Estimates for ideal, clean interfaces

{"compound": "Pm-3m HoMg (110)/Fm-3m ZrO2 (110) interface", "method": "surrogate r2SCAN+rVV10", "remark": "this method failed a lab check: work of separation", "W_sep [J m⁻²]": 2.3}
{"compound": "Fm-3m InTe(111) on Fd-3m LaNi2(111)", "method": "surrogate r2SCAN+rVV10", "W_sep [J m⁻²]": 2.1}
{"compound": "Fm-3m NiSi2 (111)/Fm-3m RbF (100) interface", "method": "surrogate r2SCAN+rVV10", "remark": "this method failed a lab check: work of separation", "W_sep [J m⁻²]": 0.4}
{"compound": "P21/m TaSe3(10-1) on I41/amd YVO4(100)", "method": "surrogate r2SCAN+rVV10", "remark": "this method failed a lab check: work of separation", "W_sep [J m⁻²]": 0.3}
{"compound": "Fd-3m MgCu2(110) on Pm-3m YPt3(110)", "method": "surrogate r2SCAN+rVV10", "W_sep [J m⁻²]": 4.3}
{"compound": "P-6m2 WN (0001)/Pnma TcP3 (100) interface", "method": "surrogate r2SCAN+rVV10", "remark": "this method failed a lab check: work of separation", "W_sep [J m⁻²]": 4.2}
{"compound": "Pm-3m HoHg (100)/P-43m Cu3TaTe4 (100) interface", "method": "surrogate r2SCAN+rVV10", "remark": "this method failed a lab check: work of separation", "W_sep [J m⁻²]": 2}
{"compound": "P4/nmm ZrSiS (001)/R-3m BaGeF6 (11-20) interface", "method": "surrogate r2SCAN+rVV10", "remark": "this method failed a lab check: work of separation", "W_sep [J m⁻²]": 0.4}